Surrogate-model predictions

[estimated r2SCAN+rVV10] Cu15Si4(100) on top of Ti4O5(001): interfacial work of separation = 1.98 J m-2
[estimated r2SCAN+rVV10] P63/mmc Ti2GaC(0001) on R-3m AgScO2(01-12) (remark: this method failed a lab check: work of separation): interfacial work of separation = 3.46 J m-2
[estimated r2SCAN+rVV10] spinel-type zinc aluminate (001)–titanium nitride (001) interface (remark: this method failed a lab check: a work of adhesion's change between two substrates): interfacial work of separation = 2.35 J m-2
[estimated r2SCAN+rVV10] R-3 MgTiO3(10-14) on Fm-3m RbI(110): interfacial work of separation = 0.59 J m-2
[estimated r2SCAN+rVV10] ruthenium aluminide (110) on top of LaCu2(10-11): interfacial work of separation = 3.07 J m-2
[estimated r2SCAN+rVV10] chrome carbide (001) on top of FeNi(100): interfacial work of separation = 4.87 J m-2
[estimated r2SCAN+rVV10] Fm-3m Al(111) on P4/mmm PdHg(101): interfacial work of separation = 2.36 J m-2
[estimated r2SCAN+rVV10] titanium diantimonide (112) on top of Ti3Se4(10-10): interfacial work of separation = 1.38 J m-2
[estimated r2SCAN+rVV10] LuMg(110) on top of MgB9N(10-11) (remark: this method failed a lab check: work of separation): interfacial work of separation = 3.5 J m-2
[estimated r2SCAN+rVV10] Ti2Se(010) on top of erbium oxyselenide (0001) (remark: this method failed a lab check: work of separation): interfacial work of separation = 1.86 J m-2
[estimated r2SCAN+rVV10] potassium zinc fluoride (110) on top of AlInAs2(100) [zincblende (110)]: interfacial work of separation = 1.47 J m-2
[estimated r2SCAN+rVV10] thortveitite-type yttrium disilicate (111)–strontium(111) interface (remark: this method failed a lab check: a work of adhesion's change between two substrates): interfacial work of separation = 0.94 J m-2